These calculated values have been blurred a little, so none is exact

diamond (C), defect pair of a substitutional As dopant and a substitutional Si dopant | approximate DFT-HSE06 | binding energy Eb (positive = bound) for As_C (q = +1) + Si_C (q = 0) -> (As_C–Si_C) (q = +1) -2.12 eV
wurtzite GaN (P63mc), Be on Ga's site next to a vacancy of N | approximate DFT-HSE06 | binding energy Eb (positive = bound) for neutral defects 3.61 eV
α-quartz SiO2, defect pair of a C-on-O substitution and a C-on-Si substitution | approximate DFT-HSE06 | binding energy Eb (positive = bound) for C_O (q = +2) + C_Si (q = 0) -> (C_O–C_Si) (q = +2) 3.69 eV
monoclinic HfO2 (P21/c), interstitial B diffusion, monoclinic, triply positive | approximate DFT-HSE06 | [0 0 1] migration barrier 0.58 eV
C-type Y2O3, defect pair of a Ge-on-Y substitution and a Si-on-Y substitution | approximate DFT-HSE06 (remark: the host may rearrange around Ge_Y–Si_Y(+4)) | charge-state transition level (+4/+3) referenced to the VBM -0.3 eV
tetragonal SnO2 (P42/mnm), interstitial Hf diffusion, rutile, net charge +4 | approximate DFT-r2SCAN | [0 0 1] migration barrier 0.95 eV
monoclinic Ga2O3 (C2/m), interstitial P diffusion, β-phase, triply positive | approximate DFT-r2SCAN | [0 1 0] migration barrier 2.12 eV
periclase (MgO), defect pair of a Ga-on-Mg substitution and a Sc-on-Mg substitution | approximate DFT-HSE06 | binding energy Eb (positive = bound) for Ga_Mg (q = -1) + Sc_Mg (q = +1) -> (Ga_Mg–Sc_Mg) (q = 0) 0.82 eV
monoclinic ordered Hf0.5Zr0.5O2 (Pc), defect pair of a C-on-O substitution and a C-on-O substitution, long-range-ordered alloy | approximate DFT-HSE06 (remark: a level of C_O–C_O may be missing) | binding energy Eb (positive = bound) for C_O (q = -2) + C_O (q = -2) -> (C_O–C_O) (q = -4) -0.94 eV
cubic Sc2O3 (Ia-3), Si on Sc's site next to Si on Sc's site | approximate DFT-HSE06 (remark: the host may rearrange around Si_Sc–Si_Sc(+4)) | charge-state transition level (+4/+3) referenced to the VBM 0.39 eV
cubic CaF2 (Fm-3m), interstitial Cu diffusion, fluorite-type, doubly positive, unpaired electrons: 1 | approximate DFT-r2SCAN | migration energy (Em) for three-dimensional transport 2.27 eV
monoclinic ZrO2 (P21/c), Ca on Zr's site next to N on O's site | approximate DFT-HSE06 (remark: Ca_Zr–N_O(+5) may not be converged) | charge-state transition level (+5/+3) referenced to the VBM 0.56 eV
4H-SiC, defect pair of a Ge-on-Si substitution and a Mg-on-Si substitution | approximate DFT-HSE06 | binding energy Eb (positive = bound) for Ge_Si (q = 0) + Mg_Si (q = +1) -> (Ge_Si–Mg_Si) (q = +1) -0.06 eV
AlAs (F-43m), Zr migration by the vacancy mechanism, zinc-blende, on Al's site, paired with a vacancy of Al, charge -2 | approximate DFT-r2SCAN | migration energy (Em) for three-dimensional transport 1.5 eV
zinc-blende InP (F-43m), Cd on In's site next to N on P's site | approximate DFT-HSE06 | binding energy Eb (positive = bound) for Fermi energy at the valence band edge 0.2 eV
wurtzite BeO (P63mc), vacancy of Be next to a vacancy of Be | approximate DFT-HSE06 (remark: v_Be–v_Be(-3) may not be converged; v_Be–v_Be can rearrange into a lower defect) | binding energy Eb (positive = bound) for V_Be (q = -2) + V_Be (q = -1) -> (V_Be–V_Be) (q = -3) -0.38 eV
trigonal GeO2 (P3121), interstitial Pd diffusion, α-quartz, doubly positive | approximate DFT-r2SCAN | [0 0 1] migration barrier 0.7 eV
alpha-Al2O3 (R-3c), Ga on Al's site next to N on O's site | approximate DFT-HSE06 | binding energy Eb (positive = bound) for Ga_Al (q = 0) + N_O (q = +1) -> (Ga_Al–N_O) (q = +1) 0 eV
tetragonal SnO (P4/nmm), interstitial F diffusion, tetragonal, singly negative | approximate DFT-HSE06 | ΔEm for migration in the (0 0 1) plane 0.09 eV
Si-I, defect pair of a substitutional Zn dopant and the O interstitial | approximate DFT-HSE06 | binding energy Eb (positive = bound) for Zn_Si (q = 0) + O_i (q = 0) -> (Zn_Si–O_i) (q = 0) 1.32 eV
zinc blende CdTe, defect pair of a Cl-on-Te substitution and a P-on-Te substitution | approximate DFT-HSE06 (remark: the host may rearrange around Cl_Te–P_Te(+2); the host may rearrange around P_Te(+1)) | binding energy Eb (positive = bound) for Cl_Te (q = +1) + P_Te (q = +1) -> (Cl_Te–P_Te) (q = +2) 0.47 eV
Si2N2O (Cmc21), B on Si's site next to O on N's site | approximate DFT-HSE06 | binding energy Eb (positive = bound) for Fermi energy at mid-gap 1.75 eV
hexagonal La2O3 (P-3m1), defect pair of a F-on-O substitution and a Zr-on-La substitution | approximate DFT-HSE06 | charge-state transition level (+2/+1) referenced to the VBM 4.7 eV
c-BN, defect pair of a Be-on-B substitution and a N vacancy | approximate DFT-HSE06 (remark: v_N can rearrange into a lower defect) | binding energy Eb (positive = bound) for neutral defects 6.08 eV
cubic ZrN (Fm-3m), V_Zr-mediated Ag_Zr diffusion, rock-salt | approximate DFT-r2SCAN | migration energy (Em) for three-dimensional transport 3.07 eV
InGaZnO4 (P2/m), W on In's site next to interstitial H, an ordered alloy | approximate DFT-HSE06 (remark: W_In–H_i(+4) may not be converged; W_In(+3) may not be converged) | binding energy Eb (positive = bound) for W_In (q = +3) + H_i (q = +1) -> (W_In–H_i) (q = +4) -0.82 eV
ZnTe (F-43m), As migration by the interstitial mechanism, zinc-blende, charge +1 | approximate DFT-r2SCAN | migration energy (Em) for three-dimensional transport 0.77 eV
wurtzite AlN (P63mc), defect pair of a Li-on-Al substitution and a S-on-N substitution | approximate DFT-HSE06 | charge-state transition level (+2/+1) referenced to the VBM 0.3 eV
tetragonal HfSiO4 (I41/amd), interstitial In diffusion, zircon-type, singly positive | approximate DFT-r2SCAN | [0 0 1] migration barrier 0.09 eV
bixbyite In2O3, defect pair of a Ga-on-In substitution and the H interstitial | approximate DFT-HSE06 | binding energy Eb (positive = bound) for Ga_In (q = 0) + H_i (q = +1) -> (Ga_In–H_i) (q = +1) 0.38 eV
beta-Si3N4 (P63/m), defect pair of an Al-on-Si substitution and a Ti-on-Si substitution | approximate DFT-HSE06 | binding energy Eb (positive = bound) for Fermi energy at the valence band edge 0.3 eV
diamond-cubic Ge, defect pair of a substitutional Ga dopant and the F interstitial | approximate DFT-HSE06 | binding energy Eb (positive = bound) for Ga_Ge (q = -1) + F_i (q = -1) -> (Ga_Ge–F_i) (q = -2) -0.35 eV